Estimates for ideal, clean interfaces

formula, method, remark, work of separation [J/m^2]
P42/mnm Ti2N(111) on P63/mmc Nb2AlC(10-10), estimated r2SCAN+rVV10, -, 2.61
P4/nmm ZrSiSe(001) on P63/mmc Pt2Si3(0001), estimated r2SCAN+rVV10, -, 0.86
Ni(111) on a zircon-structured ZrSiO4(100) substrate, estimated r2SCAN+rVV10, this method failed a lab check: a work of adhesion's change between two substrates, 1.14
film of Pm-3m NdHg(110) on Pm-3m VTc(111), estimated r2SCAN+rVV10, -, 3.15